Neither calculated nor measured, every value below is a machine-learned model's estimate of what the named method would find. Some random noise has been added.

With exchange and correlation described by ML-r2SCAN, the relaxed separation work (lower of the values for leaving the impurity on the film or on the substrate) for an overlayer of Pt3Sn(111) on InTaO4(010) (wolframite structure) with 2.7e14 atoms/cm² of B at the buried interface (remark: not checked against measurements) is about 1.12 J/m2.
Note that the ML-r2SCAN interfacial work of separation for Ti-ended Ti5Si3(10-11) (Mn5Si3 structure) covered first with 11.5 Si atoms per square nanometre and then with TiAl(101) (remark: not checked against measurements) is 3.1 J/m2.
In the ML-r2SCAN description of Ni(111) deposited over P at a coverage of 0.38 ML on Ga2O3(0001) (corundum structure) (remark: not checked against measurements), the interfacial work of separation (both surfaces relaxed, impurity retained by the one that binds it more strongly) is 0.71 J/m2.
In ML-r2SCAN, the work of separation associated with the Ag(001)/SiO2(111) (α-cristobalite structure) interface after the addition of a sheet density of 3.8e14 S atoms per cm² (remark: not checked against measurements) is 0.3 J/m².
For Ti-ended Ti2AlN(0001) (211 MAX structure) coated with Bi(0001), with 1.1e15 atoms/cm² of S at the boundary (remark: not checked against measurements), the relaxed separation work (lower of the values for leaving the impurity on the film or on the substrate) at the ML-r2SCAN level of theory is about 0.2 J/m2.
For the interface between Ag(111) and IrO2(100) (rutile structure) containing 1.1e15 Si atoms per square centimetre (remark: not checked against measurements), we find the ML-r2SCAN relaxed adhesion energy (work per area to split the interface, minimized over which surface keeps the impurity) to be 0.99 J/m².
The entry for a film of Sb(0001) on KCl(001) (rock salt structure) with P impurities at 4.1e14 cm⁻² at the interface (remark: this method failed a lab check: a work of adhesion's change between two substrates) records the ML-r2SCAN+rVV10 relaxed work of adhesion as about 0.4 J/m2.
Our ML-r2SCAN estimate of the impurity-modified work of separation for La(001) on Nb2C(01-11) (anti-CdI2 structure) with 11.3 Ti atoms per square nanometre trapped beneath the film (remark: not checked against measurements) is 2.10 J/m2.
The value we adopt for the ML-r2SCAN relaxed work of separation (cost per unit area of detaching the film, with the impurity on the more favourable face) of a film of Ir(001) on ZrSiO4(100) (zircon structure) with 1.7e14 F atoms per square centimetre at the interface (remark: not checked against measurements) is 0.70 J/m².
The ML-r2SCAN+rVV10 result for the relaxed work of separation of the TiN(001)/Ti-ended 312 MAX-type Ti3SiC2(0001) stack with Mg impurities at 1.2e15 cm⁻² between the layers (remark: this method has passed no lab check, and failed one on pairs that react) is about 1.3 J/m².
